Surrogate-model predictions

alpha-quartz silicon dioxide, As–Cu defect pair (As_Si–Cu_i) / ML-estimated HSE06 / pair binding energy (neutral defects, energy released on pairing) 4.34 eV
C-type yttrium(III) oxide, Mg–Si defect pair (Mg_Y–Si_Y) / surrogate HSE06 / pair binding energy (Mg_Y^{•} + Si_Y^{•} -> (Mg_Y-Si_Y)^{••}, energy released on pairing) 0.97 eV
hafnon (hafnium orthosilicate), Al–vacancy defect pair (Al_Hf–V_O) / estimated HSE06 / pair binding energy (Fermi level at the valence band maximum, energy released on pairing) 0.68 eV
bixbyite In2O3 (Ia-3), Sc on In's site next to Zr on In's site / ML-estimated HSE06 / pair binding energy (Sc_In^{•} + Zr_In^{•} -> (Sc_In-Zr_In)^{••}, energy released on pairing) -0.15 eV
gallium(III) nitride (GaN), Y–vacancy defect pair (Y_Ga–V_N) / surrogate HSE06 / pair binding energy (neutral defects, energy released on pairing) 0.85 eV
anatase titania, Lu–Y defect pair (Lu_Ti–Y_Ti) / surrogate HSE06 / pair binding energy (Lu_Ti′ + Y_Ti′ -> (Lu_Ti-Y_Ti)′′, energy released on pairing) -0.16 eV
monoclinic zirconium oxide, vacancy–Fe defect pair (V_O–Fe_i) / ML-estimated HSE06 / pair binding energy (V_O′ + Fe_i′ -> (V_O-Fe_i)′′, energy released on pairing) 1.16 eV
α-quartz germanium oxide, Mn–Ni defect pair (Mn_i–Ni_i) / ML-estimated HSE06 / pair binding energy (Mn_i^{••} + Ni_i^{•} -> (Mn_i-Ni_i)^{•••}, energy released on pairing) -1.15 eV